Approximate values: calculated results with some random noise added.

Entry for phosphorus substituted for germanium or silicon at the interface of Si0.5Ge0.5 grown on Si(111) (1.95×10¹⁴ per cm²) (remark: the alloy is an ordered stand-in): approximate r²SCAN energy to transfer the dopant from the Si0.5Ge0.5 interior to the interface = -0.1 eV.
The energy to transfer the dopant from the Si0.5Ge0.5 interior to the interface that approximate r²SCAN assigns to Li_i at the Si0.5Ge0.5/Si(111) heterointerface (1.95×10¹⁴ per cm²) (remark: the alloy is an ordered stand-in) is about 0.07 eV.
At the approximate r²SCAN level, the energy to transfer the dopant from the Al0.25Ga0.75N interior to the interface for substitutional O on the N site at the Al0.25Ga0.75N/GaN(0001) interface (2.85×10¹⁴ per cm²) is about 0.0 eV.
The E(impurity at interface) − E(impurity in bulk Ge) that approximate r²SCAN assigns to substitutional B on Ge or Si sites at the Si0.5Ge0.5/Ge(001) interface (0.78×10¹⁴ per cm²) (remark: the alloy is an ordered stand-in) is 0.0 eV.
Approximate HSE06 | beryllium substituted for germanium or silicon at the interface of Si0.5Ge0.5 grown on Si(110) (1.19×10¹⁴ per cm²) (remark: the alloy is an ordered stand-in) | energy to transfer the dopant from the Si0.5Ge0.5 interior to the interface | 0.1 eV
The approximate HSE06 number for the E(impurity at interface) − E(impurity in bulk Ge) of Sb in place of Ge or Si at the interface of Si0.5Ge0.5 on Ge(001) (1.55×10¹⁴ per cm²) (remark: the alloy is an ordered stand-in) is about -0.08 eV.
We consider interstitial Cu at the Al0.5Ga0.5As/GaAs(001) interface (0.78×10¹⁴ per cm²), for which the approximate r²SCAN energy to transfer the dopant from the Al0.5Ga0.5As interior to the interface is 0.0 eV.
The value we adopt for the approximate r²SCAN energy to transfer the dopant from the Al0.5Ga0.5As interior to the interface of substitutional P on the As site at the Al0.5Ga0.5As/GaAs(001) interface (1.56×10¹⁴ per cm²) is -0.07 eV.
Next is H_i at the Si0.5Ge0.5/Si(110) heterointerface (0.6×10¹⁴ per cm²) (remark: the alloy is an ordered stand-in), where approximate r²SCAN puts the E(impurity at interface) − E(impurity in bulk Si) at 0.04 eV.
If you need the energy to transfer the dopant from the Al0.25Ga0.75As interior to the interface for Se in place of As at the interface of Al0.25Ga0.75As on GaAs(001) (1.56×10¹⁴ per cm²), approximate HSE06 gives about 0.04 eV.
